ML estimates for known or invented materials (not first-principles results):

We ran ML-r2SCAN on amorphous Fe41Mo39B20 (remark: a learned potential made the glass; the modulus is about 15% above a fully relaxed glass's) and found that its modulus of elasticity is 183 GPa.
We ran ML-r2SCAN+rVV10 on melt-quenched amorphous Si32.4Sc3.2O54.1N10.3 (remark: a learned potential made the glass) and found that its modulus of elasticity is 91 GPa.